Neural-network predictions for known or invented materials (not first-principles results).

crystal  symmetry  system  theory  remark  result
cubic ThO₂(110)/trigonal MgBe₂N₂(0001) heterointerface  -  -  ML-r2SCAN+rVV10 with HSE06 band edges  -  E_v(ThO₂) - E_v(MgBe₂N₂) -2.46 eV
cubic ordered In₀.₇₅Ga₀.₂₅P  P4̄3m  Si on the P site  ML-HSE  further charges may be stable  ε(0/-) − E_v 0.17 eV
rhombohedral phosphorus  R3̄m  isolated Zn solute atom  ML-r2SCAN+rVV10  -  solution energy relative to the elemental solute 0.53 eV
monoclinic ZnScGaO₄  P2/m  -  ML-DD-RSH-CAM with spin-orbit coupling  -  predicted band gap 5.67 eV
monoclinic ZnMg₂Te₃  Cc  Ti on the Zn site  ML-r2SCAN+rVV10 with HSE06 band edges  further charges may be stable  ε(+/0) − E_v 1.20 eV
P21/m HfS3(001) on R3c LiTaO3(11-20)  -  -  ML-r2SCAN+rVV10 with HSE06 band edges  -  E_v(HfS₃) - E_v(LiTaO₃) 1.65 eV
tetragonal Hf₅Te₄(110)/tetragonal CuBSe₂(101)  -  -  ML-r2SCAN+rVV10  this method failed a lab check  interfacial work of separation 0.96 J m⁻²
monoclinic KSr₂NpBr₈  P2/m  -  ML-r2SCAN+rVV10  -  conduction-band effective mass 29 m₀
a-Sb₂₇Te₃₁Se₄₂ (at.%)  -  -  ML-r2SCAN+D3  a learned potential made the glass  predicted electronic gap not counting tail states 1.00 eV
GaSb/Cd₀.₉₃₇₅Mg₀.₀₆₂₅Se heterojunction, coherently strained to (001)-oriented GaSb  -  -  ML-HSE06+SOC  this method failed a lab check  E_v(GaSb) - E_v(Cd₀.₉₃₇₅Mg₀.₀₆₂₅Se) 1.48 eV
PbZrO₃/BiScO₃ heterojunction, coherently strained to (001)-oriented KNb₀.₅Sb₀.₅O₃  -  -  an ML model of a dielectric-dependent hybrid+SOC  this method failed a lab check  E_c(BiScO₃) - E_c(PbZrO₃) 0.27 eV
KLiNb2O4  R-3m  -  ML-r²SCAN  -  ε(0) 13.3